A fitted model's guesses

| Compound | Space group | Case | Method | Remark | Result |
|---|---|---|---|---|---|
| RbAgTe<sub>2</sub> (rubidium silver telluride) | P4/mbm | - | ML-HSE06 | - | predicted band gap 1.0 eV |
| DyAgW<sub>2</sub>O<sub>8</sub> (dysprosium silver tungsten oxide) | C2/m | (110) face, from the bulk band edges | ML-r2SCAN | 4f levels left out | ionization potential 6.8 eV |
| YCuTe<sub>2</sub> (yttrium copper telluride) | P-3m1 | Br dopant on a Te site, in the growth that favours it most | ML-r2SCAN+rVV10 with HSE06 band edges | further charges may be stable | formation energy with Fermi level in mid gap 1.0 eV |
| amorphous Te-Sb-Se-Si (23 at.% Sb, 21 at.% Se and 16 at.% Si, balance Te) | - | - | ML-r2SCAN+rVV10 | a learned potential made the glass | formation energy -0.1 eV/atom |